Within ML-r2SCAN+U, K₃MnF₇ (#127) is found to have a single-crystal elastic constant C33 of 63 GPa.
Within ML-r2SCAN+rVV10, KGeAs (#6) is found to have a single-crystal elastic constant C33 of 43 GPa.
Zr₂VNi₂Pd₂As₄ (#2) was studied in ML-DFT (r2SCAN), where its single-crystal elastic constant C33 equals 232 GPa.
Ba2CuAgAs2 (P-6m2) was studied in ML-DFT (r2SCAN), where its single-crystal elastic constant C33 equals 88 GPa.
Ni₃Bi₄Te₂ (#157) was studied in ML-r2SCAN+rVV10, where its single-crystal elastic constant C33 equals 50 GPa.
Within ML-DFT (r2SCAN), LaHfZn₁₇ (#147) is found to have a single-crystal elastic constant C33 of 162 GPa.
ordered Ba₄SnSb₀.₅As₃.₅ (#55) was studied in ML-r2SCAN+rVV10, where its single-crystal elastic constant C33 equals 65 GPa.
HfTi₂Ru (#123) was studied in ML-DFT (r2SCAN), where its single-crystal elastic constant C33 equals 224 GPa.
Cr6Te2In (Fmmm) was studied in ML-DFT (r2SCAN), where its single-crystal elastic constant C33 equals 96 GPa.
Within ML-DFT (r2SCAN), Y₃VO₇ (#63) is found to have a single-crystal elastic constant C33 of 324 GPa.
Within ML-r2SCAN+rVV10, SrLa5Se8 (I-4) is found to have a single-crystal elastic constant C33 of 119 GPa.
Within ML-DFT (r2SCAN), CdTa₂S₄ (#44) is found to have a single-crystal elastic constant C33 of 151 GPa.
Sc₂TiIr₃ (#65) was studied in ML-DFT (r2SCAN), where its single-crystal elastic constant C33 equals 271 GPa.
VNiP (#189) was studied in ML-DFT (r2SCAN), where its single-crystal elastic constant C33 equals 307 GPa.
Within ML-r2SCAN+rVV10, KTlAgI₃ (#11) is found to have a single-crystal elastic constant C33 of 24 GPa.
Within ML-r2SCAN+U, MnTi₂SbO₈ (#148) is found to have a single-crystal elastic constant C33 of 269 GPa.
Within ML-DFT (r2SCAN), SrCr2As2 (I4/mmm) is found to have a single-crystal elastic constant C33 of 87 GPa.
Sc₄CuGa₃ (#25) was studied in ML-DFT (r2SCAN), where its single-crystal elastic constant C33 equals 154 GPa.
YHf₃Ir₄ (#166) was studied in ML-DFT (r2SCAN), where its single-crystal elastic constant C33 equals 215 GPa.
(BrO2)BF4 (Cc) was studied in ML-r2SCAN+rVV10, where its single-crystal elastic constant C33 equals 45 GPa.
Within ML-r2SCAN+rVV10, (IO₂)BF₄ (#9) is found to have a single-crystal elastic constant C33 of 50 GPa.
Nb₃Ga₄Cu₃Ag₆ (#160) was studied in ML-DFT (r2SCAN), where its single-crystal elastic constant C33 equals 199 GPa.
Within ML-DFT (r2SCAN), LaYAg₂Sn₂ (#149) is found to have a single-crystal elastic constant C33 of 88 GPa.
Within ML-DFT (r2SCAN), Eu₅TaN₄H₂ (#2) is found to have a single-crystal elastic constant C33 of 111 GPa.
AuYAsS (R3m) was studied in ML-r2SCAN+rVV10, where its single-crystal elastic constant C33 equals 117 GPa.
Within ML-DFT (r2SCAN), MnRh₆Ga (#123) is found to have a single-crystal elastic constant C33 of 309 GPa.
Within ML-DFT (r2SCAN), Sr₄Pd₅Au₂ (#10) is found to have a single-crystal elastic constant C33 of 99 GPa.
Ag₂V₆O₁₃ (#12) was studied in ML-r2SCAN+U, where its single-crystal elastic constant C33 equals 203 GPa.
CdIn₂SnN₄ (#121) was studied in ML-DFT (r2SCAN), where its single-crystal elastic constant C33 equals 174 GPa.
Within ML-DFT (r2SCAN), MgReN₃ (#39) is found to have a single-crystal elastic constant C33 of 90 GPa.
Within ML-DFT (r2SCAN), Sr2YAl2Ga2 (Immm) is found to have a single-crystal elastic constant C33 of 79 GPa.
Sc₅AlIn₃ (#193) was studied in ML-DFT (r2SCAN), where its single-crystal elastic constant C33 equals 133 GPa.